Predictions of a model fitted to DFT for possibly hypothetical materials (not simulated directly).

| crystal | symmetry | theory | isochoric specific heat at 298 K [J/(g K)] |
|---|---|---|---|
| SrGeWO6 | P-31c | ML-r2SCAN | 0.379 |